* (10-14) Pt2AgCd surface (R-3m, No. 166): ML-r2SCAN+rVV10 surface energy per unit area 1.53 J m⁻²
* AuHf on amorphous ZrO2: ML-DFT-r2SCAN (remark: a learned potential made the glass) rigid work of separation 3.51 J m⁻²
* Sr2Ni4InAl3 (P-4m2, No. 115): ML-DFT-r2SCAN plasma energy 4.48 eV
* C9H19AlN2 (Pmmn, No. 59): ML-r2SCAN+rVV10 m_h 3.5 m₀
* a-As26Sb13Se61 (at.%): an ML model of a learned potential dens. 4.55 g/cm³
* Ag2SbInS4 (P2/c): ML-DFT-r2SCAN ΔH_f -0.35 eV atom⁻¹
* LiVWO6 (P-421m, No. 113): ML-DFT-HSE06 estimated energy gap 3.15 eV
* Mg3In2Cl8 (R-3m, No. 166): ML-r2SCAN+U+rVV10 modulus of rigidity (G) 8.1 GPa
* BiCuO2 (C2/m), at 300 K: ML-DFT-r2SCAN lattice contribution to thermal conductivity in the isotopically pure limit 4.2 W m⁻¹ K⁻¹
* film of a-Ga0.6Ti0.4O1.46N0.16 on GaN: ML-r2SCAN with hybrid band edges (remark: a learned potential made the glass; this method failed a lab check) electron barrier height 1.03 eV
* LaYIn2Ni2Ir2 (P1): ML-DFT-r2SCAN resistivity ρ at 300 K 51 μΩ·cm
* HfO2(001) (tetragonal zirconia structure) with a Re(0001) overlayer: ML-r2SCAN+rVV10 with HSE06 band edges n-type SBH 2.01 eV
* HfOs on O-terminated diamond(110): ML-r2SCAN with HSE06 band edges (remark: this method failed a lab check) n-type SBH 3.56 eV
* MgAl3C2N (P63/mmc): ML-DFT-r2SCAN estimated energy gap 1.94 eV
* Mg2Zn2IrOsO8 (P21/c, No. 14): ML-DFT-r2SCAN isotope-pure κ_ph at T = 300 K, averaged over directions (BTE, r2SCAN) 10.8 W m⁻¹ K⁻¹
* CePb7O16 (Cm, No. 8): ML-DFT-r2SCAN bulk modulus K 125 GPa